Machine-learning estimates for known or invented materials (not first-principles results)

With ML-r²SCAN+D3, we obtain for amorphous Se₀.₈₁Te₀.₁₉ (remark: a learned potential made the glass) an estimated E_g excluding tail states of 1.27 eV. Calculations on ScTi2Mn [P63/mmc] with ML-DFT-r2SCAN yield an estimated energy band gap of 0.00 eV. Calculations on monoclinic Rb₂S₅ [C2/m] with ML-DFT-HSE06 yield an estimated energy band gap of 2.39 eV. Calculations on triclinic Tl₂V₆O₁₅ [P1̄] with ML-r²SCAN+U yield a shear modulus of 24.2 GPa. Calculations on orthorhombic Pm₂ZrGe [Cmcm] with ML-DFT-r2SCAN yield an ω_p of 2.16 eV. Calculations on amorphous tantalum silicon yttrium oxynitride (Ta₀.₄₈Si₀.₂₈Y₀.₂₄O₁.₇₃₂N₀.₂₅₉) with ML-DFT-r2SCAN (remark: a learned potential made the glass) yield a formation energy of -2.87 eV per atom. Calculations on trigonal InGeAsO₆ [P321] with ML-r²SCAN+rVV10 yield a formation energy per atom of -1.74 eV per atom. With ML-r²SCAN+rVV10, we obtain for the (013) facet of orthorhombic Rb₂CdSiTe₄ [Fddd] an E_surf of 0.23 J m-2. Calculations on orthorhombic Fe₅ZrIn₄ [Pmm2] with ML-r²SCAN, quasi-harmonic to first order yield a mean linear thermal expansion coefficient at room temperature from r2SCAN of 14.0 ppm/°C. With ML-DFT-r2SCAN, we obtain for the (112̄0) facet of rhombohedral BaS [R3m] (from the bulk band edges) a VBM depth below vacuum of 4.48 eV. Calculations on a vacancy on the O sublattice in rhombohedral BaAs₂B₂O₇ [R32] (Δμ at the growth limit of lowest defect ΔH_f) with ML-r²SCAN with HSE06 band edges (remark: further charges may be stable) yield a defect formation energy at mid-gap of 2.03 eV. With ML-r²SCAN+rVV10, we obtain for monoclinic BaCuTeSe [P2₁/c] an incompressibility of 40.8 GPa. With ML-DFT-HSE06, we obtain for interstitial F in Ba2NF [Fd-3m] (remark: further charges may be stable) a (-/0) charge transition level above the VBM of 0.44 eV. With ML-r²SCAN+rVV10, without spin-orbit coupling, we obtain for Mg3InAs3 [Pnma] an average electron effective mass of 0.251 m₀. Calculations on amorphous Si₀.₄₆Mg₀.₂₆La₀.₂₅Y₀.₀₃O₁.₆ with ML-DFT-r2SCAN (remark: a learned potential made the glass) yield an estimated band gap including tail states of 4.45 eV. Calculations on HfO₂ with a Sb₃Sr metal gate with ML-DFT-r2SCAN (remark: a learned potential made the glass; this method failed a lab check) yield an effective work function (EWF) of 3.66 eV. Calculations on Zr5Hf6 [C2/m] with ML-DFT-PBEsol yield a room-temperature resistivity of 68 μΩ-cm. Calculations on Te vacancy (V_Te) diffusion in cubic CdTe [F4̄3m] (ion charge: -2, path: the easiest) with ML-r²SCAN+rVV10 on a learned potential's paths yield a migration barrier of 1.29 eV. Calculations on the (102) facet of triclinic Ta₆RuO [P1̄] with ML-DFT-r2SCAN yield an E_surf of 2.58 J m-2. Calculations on the (011̄2) facet of rhombohedral Mg₃N₂ [R3̄] (from the bulk band edges) with ML-DFT-HSE06 yield a VBM depth below vacuum of 4.78 eV. With ML-DFT-r2SCAN, we obtain for the a-SiO₂/a-HfO₂ interface with Sn–Ce oxide interlayer (cation ratio 75:25) (remark: a learned potential made the glass; this method failed a lab check; the HfO2 is largely crystalline) a threshold voltage shift of -0.168 V. With ML-HSE06+SOC, we obtain for In0.0625Ga0.9375As/In0.5Al0.5As on In0.375Ga0.625As(001) (remark: this method failed a lab check) a ΔE_c (second layer relative to the first layer) of 0.32 eV. Calculations on rhombohedral BaLa₂Pt [R3m] with ML-DFT-r2SCAN (remark: without LO-TO splitting) yield a highest Γ-point phonon frequency of 122 cm^-1. With ML-r²SCAN+rVV10 with HSE06 band edges, we obtain for O on Sb's site in Ba2MgBiSb [Cmc21] (remark: further charges may be stable) a (-/0) charge transition level above the VBM of 1.08 eV.